Ga0.625Al0.375As/AlAs interface (substrate: Si(001)) by ML-HSE06+SOC (remark: this method failed a lab check) => electron barrier from the first layer into the second -0.3 eV
C14H9Cl2NO5 (space group #155) by ML-r2SCAN+rVV10 (remark: without LO-TO splitting) => highest zone-center phonon 3107 cm-1
Ta(110)/Al-terminated LiAlO2(101) (γ-LiAlO2 type) by ML-r2SCAN+rVV10 with HSE06 band edges => electron barrier 2.6 eV
Cu7PbS8 (space group #216) by ML-r2SCAN => shear modulus 20 GPa
C5H4Br2Li3N3 (space group #11) by ML-HSE06 => predicted band gap 4.8 eV
barium triselenide (space group #113), As_Se center by ML-DD-RSH-CAM (remark: further charges may be stable) => transition level above valence band (0/-1) 1.1 eV
β-Ga0.75Al1.25O3/β-In0.5Al1.5O3 interface (substrate: β-Al0.25In0.25Ga1.5O3(001)) by an ML model of a dielectric-dependent hybrid+SOC (remark: this method failed a lab check) => hole barrier from the first layer into the second 0.1 eV
Sr2Zn2Te3O (space group #8) by ML-r2SCAN+rVV10 => bulk modulus 42 GPa
La2TeO6 (space group P1) by ML-HSE06 => predicted band gap 4.8 eV
Cu3GeSi2O9 (space group #11) by ML-r2SCAN+U (remark: without LO-TO splitting) => highest zone-center phonon 1103 cm-1
Sc2Pd2Ag (space group P4/mbm) by ML-r2SCAN => resistivity at 300 K 29 μΩ cm
Pnma ThSe2(100) on P63/mmc MoTe2(0001) by ML-r2SCAN+rVV10 with HSE06 band edges => valence offset (film less substrate) -1.0 eV